Estimated by a model fitted to DFT

Formula, Symmetry, System, Theory, Binding energy for E_F pinned at mid-gap [eV]
monoclinic HfO2, P21/c, 1NN complex of P on the Hf sublattice with an interstitial H atom, ML-estimated HSE06, 0.51